ML estimates for known or invented materials.

Crystal & Space group & Case & Method & Remark & Ionization energy [eV] \\
\hline
Sn₇SiO₁₆ & Immm & (010) slab, from the bulk band edges & ML-DFT-HSE06 & - & 8.99 \\
BeZn₃O₄ & Pmn2₁ & (110) slab, from the bulk band edges & ML-DFT-r2SCAN & - & 6.40 \\
WGaBiO₆ & P3̄1c & (0001) slab, from the bulk band edges & ML-DFT-HSE06 & - & 5.32 \\
PrBa₄SbO₈ & Cmmm & (132) slab, from the bulk band edges & ML-DFT-r2SCAN & 4f levels left out & 3.94 \\
AlMo₂B₃O₉ & C2/c & (112̄) slab, from the bulk band edges & ML-r2SCAN+U & - & 6.19 \\
Ba₂BeO₃ & Cmc2₁ & (131) slab, from the bulk band edges & ML-DFT-HSE06 & - & 3.73 \\
Fe₂Si₂O₇ & C2/m & (312̄) slab, from the bulk band edges & ML-DFT-HSE06 & - & 8.89 \\
Ba10(PO4)6Se & P-3 & (0001) surface, from the bulk band edges & ML-DFT-HSE06 & - & 4.29 \\
Ca₂LiN₃H & P4/mbm & (110) slab, from the bulk band edges & ML-DFT-HSE06 & - & 2.90 \\
zinc peroxide & Pna2₁ & (110) slab, from the bulk band edges & ML-DFT-r2SCAN & - & 6.03 \\
TaMnGdCaO₆ & Pc & (010) slab, from the bulk band edges & ML-r2SCAN+U & - & 5.39 \\
WTaCsN₄ & R3̄m & (112̄0) slab, from the bulk band edges & ML-DFT-HSE06 & - & 5.96 \\
Np₃Na₃Cs₆Se₈S₄ & Pm & (110) slab, from the bulk band edges & ML-DFT-HSE06 & - & 4.41 \\
Ba3Ca2O5 & P4 & (100) surface, from the bulk band edges & ML-DFT-r2SCAN & - & 3.22 \\
Au₂CaSr₄O₈ & I4/mmm & (110) slab, from the bulk band edges & ML-DFT-r2SCAN & - & 3.92 \\
Zr₃PbO₇ & P2₁/m & (101̄) slab, from the bulk band edges & ML-DFT-r2SCAN & - & 5.60 \\